Surrogate-model predictions

At the ML-r²SCAN+rVV10 level, Cmc21 SrBi2Ta2O9(100) on I-4 Cu2ZnSnS4(100) shows a work of separation of 0.9 J/m2.

At the ML-r²SCAN+rVV10 level, a film of Cr(110) [Im-3m] on MgO(100) [Fm-3m] (remark: this method failed a lab check: work of separation) shows a work of separation of 0.9 J/m2.